formula & symmetry & case & functional & remark & result \\
\hline
tetragonal LiNb9C6S6 & P-42m & (001) face & an ML model of the study of adsorption in HSE06+D4 (starting from r2SCAN's structures) & - & O adsorption energy (HSE06+D4) 1.90 eV \\
Ge0.9375Sn0.0625/Zn0.9375Mg0.0625S0.3125Se0.6875 heterojunction, pseudomorphic on Si(110) & - & - & ML-HSE06 + spin-orbit coupling & this method failed a lab check & CBO (Zn0.9375Mg0.0625S0.3125Se0.6875 − Ge0.9375Sn0.0625) 0.33 eV \\
tetragonal Ba9Sr2Ca3I28 & P422 & - & ML-HSE06 & - & predicted band gap 4.32 eV \\
Cd solute in Ir at 650 K & - & - & ML-r2SCAN & - & segregation free energy at grain boundaries (ΔF_seg) -0.81 eV \\
Si (001) contacted by Cu2Sb & - & - & ML-r2SCAN & - & areal energy density of the interface 0.71 J/m2 \\
Sr2P2O7 & P21/c & (110) surface & ML-r2SCAN & - & valence band maximum below the vacuum level 6.04 eV \\
tetragonal Zr3GeO8 & I-42m & absolute temperature 300 K & ML-r2SCAN & - & isotopically pure lattice thermal conductivity 5.1 W/(m·K) \\
trigonal CdSiI & P-3m1 & (0001) face & ML-r2SCAN & - & valence band maximum below the vacuum level 5.26 eV \\